Estimated by a model fitted to DFT

| formula | symmetry | case | method | remark | result |
|---|---|---|---|---|---|
| 4H-SiC | - | Zn_Si-K_i pair | ML-predicted HSE06 | shallow levels aren't counted | location of ε(0/-1) above the valence band edge 0.58 eV |
| zinc-blende ZnS | - | W atom at an interstitial site, q = +1 | surrogate r2SCAN | - | migration barrier 1.04 eV |
| monoclinic zirconia | P21/c, monoclinic | defect pair of vanadium at an interstitial site and an O vacancy defect | ML-predicted HSE06 | shallow levels aren't counted | acceptor ionization energy (-/0) 4.63 eV |
| silicon | - | interstitial Li complexed with a substitutional vanadium dopant | surrogate HSE06 | - | E_bind ((vanadium_Si-Li_i)^1+ from vanadium_Si^0 + Li_i^1+, positive means attraction) 0.27 eV |
| α-quartz GeO2 | P3121 | first-neighbour pair formed by Zr on the Ge sublattice and the F_O substitutional defect | ML-predicted HSE06 | - | binding energy (positive if they attract) (F_O(-1) + Zr_Ge(0) → F_O–Zr_Ge(-1)) 0.53 eV |
| hexagonal La2O3 | - | +3 state of Br(i) | ML-HSE06 | - | migration barrier 1.56 eV |
| cubic Y2O3 | Ia-3 | complex of an extra Fe atom between lattice sites and the Ge_Y substitutional defect at nearest-neighbour separation | surrogate HSE06 | - | binding energy with pair and constituents neutral 1.97 eV |
| monoclinic HfO2 | - | Sc on Hf's site next to Si on O's site | ML-estimated HSE06 | - | complex binding energy, Sc_Hf(-1) + Si_O(+4) → Sc_Hf–Si_O(+3) 1.67 eV |
| bixbyite Sc2O3 | - | substitutional N on the O site and one Ti atom in place of a host Sc atom side by side | ML-predicted HSE06 | shallow levels aren't counted | distance of the 0/-1 level below the conduction band 1.15 eV |
| InGaZnO4 | P2/m | Nb_In-Si_O pair, an ordered alloy | surrogate HSE06 | - | pair binding energy at total charge 0 2.03 eV |
| CuAu-I ordered InGaAs2 | P-4m2 | Li_In-Mg_Ga complex, an ordered alloy | ML-estimated HSE06 | - | association energy for Li_In(0) + Mg_Ga(-1) → Li_In–Mg_Ga(-1) 0.17 eV |
| wurtzite ZnO | P63mc | substitutional Na on the Zn site and substitutional Se on the O site side by side | estimated HSE06 | shallow levels aren't counted | transition level above valence band (+4/+3) 0.23 eV |
| θ-Al2O3 | - | Ru_i [0] | ML-r2SCAN | - | migration barrier 0.62 eV |
| wurtzite GaN | - | Cl on N's site next to Ta on Ga's site | ML-estimated HSE06 | - | binding energy, neutral complex from neutral partners 0.67 eV |
| AlAs | F-43m | interstitial Br diffusion, zinc-blende, charge +1 | ML-estimated r2SCAN | - | migration barrier 1.3 eV |
| germanium | - | gallium atom occupying a germanium site paired with zinc replacing a germanium atom | ML-estimated HSE06 | shallow levels aren't counted | -2/-3 level, VBM-referenced 0.5 eV |